Properties predicted by machine learning for materials that may not exist (not calculations)

Task: estimate the ML-r²SCAN result for a dilute Ga solute in Os in Im-3m.
Answer: solution energy relative to the elemental solute 0.4 eV

Task: estimate the ML-r²SCAN result for Ca3Pt2P4 in C2/m, no. 12.
Answer: ωp 3.3 eV

Q: What does ML-HSE give for the (10-13) facet of Ag2InAlO4 in P-3m1, no. 164 (from the bulk band edges)?
A: The E_vac − E_VBM is 5.7 eV.

Q: What does ML-r²SCAN give for Zn6Cu12Ni3PtAu2 in P21/m?
A: The estimated energy gap is 0.0 eV.

Q: What does ML-r2SCAN with HSE06's shift give for non-crystalline Ge0.51B0.38Si0.11Ox (remark: a learned potential made the glass; this method failed a lab check)?
A: The estimated Tauc bandgap Eg is 5.7 eV.

Task: estimate the ML-HSE06 + spin-orbit coupling result for the Zn0.25Mg0.75S0.4375Te0.5625/MgSTe (Te content 56.25%) heterojunction grown on GaSb(001) (remark: this method failed a lab check).
Answer: band offset CBM(MgS0.4375Te0.5625) − CBM(Zn0.25Mg0.75S0.4375Te0.5625) 0.2 eV

Task: estimate the ML-r2SCAN, quasi-harmonic to first order result for ZrAlGa in I4/mmm, no. 139.
Answer: mean linear thermal expansion coefficient at 300 K from r2SCAN 10 ppm/°C

Task: estimate the ML-r²SCAN result for LaSeF in P63/mmc, no. 194 (300 K).
Answer: lattice thermal conductivity without isotope scattering 5 W/mK

Task: estimate the ML-r2SCAN+rVV10 result for C26H29NO6 in P1, no. 1.
Answer: conduction-band effective mass 11 m_0

Task: estimate the ML-PBEsol + spin-orbit coupling result for Y5Si2Te in I4/mcm.
Answer: electron-phonon resistivity at 300 K 129 micro-ohm cm

Q: What does ML-r2SCAN+rVV10 give for the (101) facet of TaBr4 in C2/m, no. 12?
A: The E_vac − E_VBM is 6.1 eV.

Task: estimate the ML-HSE result for Ni3Al2Te2 in R-3m, no. 166.
Answer: estimated energy gap 0.0 eV

Q: What does ML-HSE give for a native Ga interstitial (Ga_i) in GaAs in P63mc, no. 186 (remark: further charges may be stable)?
A: The donor level (+1/0) above Ev is 1.4 eV.

Q: What does ML-r2SCAN+rVV10 give for amorphous Bi54Ba46 oxide (remark: a learned potential made the glass)?
A: The ρ is 6.8 g/cm³.

Q: What does ML-r2SCAN with HSE06 band edges give for copper disulfide in contact with silicon(110) (remark: this method failed a lab check)?
A: The Schottky barrier to the conduction band is 0.3 eV.

Q: What does ML-r²SCAN give for LiCoSi2O6 in C2/c, no. 15?
A: The enthalpy of formation is -2.5 eV atom⁻¹.

Task: estimate the ML-r2SCAN+rVV10 result for palladium disulfide monolayer supported on zirconium silicon sulfide.
Answer: unrelaxed work of adhesion 0.3 J/m2

Q: What does ML-r²SCAN give for Ag2ZnGe2S6 in Cc, no. 9?
A: The conduction-band effective mass is 0.26 m_0.

Q: What does ML-r2SCAN+U give for Cr3Co2O12 in P312, no. 149?
A: The enthalpy of formation is -1.4 eV atom⁻¹.

Q: What does ML-r²SCAN give for the (10-10) facet of NaBaTaSnO6 in P63mc, no. 186?
A: The E_vac − E_VBM is 5.2 eV.

Task: estimate the ML-r2SCAN+rVV10 with HSE06 band edges result for distrontium silicide (001) grown on zinc monoarsenide (001).
Answer: band offset VBM(Sr2Si) − VBM(ZnAs) 0.2 eV

Q: What does ML-r²SCAN give for a-Fe–Al (84 at.% Fe and 16 at.% Al) (remark: a learned potential made the glass; the modulus is about 15% above a fully relaxed glass's)?
A: The modulus of elasticity in tension is 143 GPa.

Q: What does ML-HSE give for ordered Sr0.5Ba0.5F2 in Cmc21, no. 36?
A: The electronic dielectric constant is 2.1.

Task: estimate the ML model of the study of adsorption in HSE06 (starting from r2SCAN's structures) result for the (011) facet of V3Mo2O12 in Pbcn, no. 60.
Answer: energy of adsorption of NH3 from the Heyd–Scuseria–Ernzerhof (HSE06) functional -1.3 eV

Q: What does ML-r2SCAN+rVV10 give for PGeOS in Imm2, no. 44?
A: The enthalpy of formation is -0.7 eV atom⁻¹.

Task: estimate the ML-GGA-PBEsol result for Cu3AsTe4 in I-42m, no. 121.
Answer: B0 60 GPa

Task: estimate the ML-r²SCAN result for a dilute S solute in Ti in P63/mmc.
Answer: solution energy relative to the elemental solute -1.3 eV

Q: What does ML-r2SCAN, quasi-harmonic to first order give for BaC2O5 in P2/m, no. 10?
A: The mean linear thermal expansion coefficient at 300 K from r2SCAN is 17 ppm/°C.

Q: What does ML-r²SCAN give for YBi2O5 in Pnma, no. 62?
A: The enthalpy of formation is -1.9 eV atom⁻¹.

Q: What does ML-r2SCAN+rVV10 give for amorphous Sb11Si27Te62 (remark: a learned potential made the glass)?
A: The energy of formation is 0.0 eV atom⁻¹.

Task: estimate the ML-r²SCAN result for crystalline Hf3Ta in contact with a-Al2O3 (remark: a learned potential made the glass).
Answer: unrelaxed W_sep 4.1 J/m2

Q: What does ML-r²SCAN give for Ga10Co40CuB12Mo2 in Cmcm, no. 63?
A: The enthalpy of formation is -0.1 eV atom⁻¹.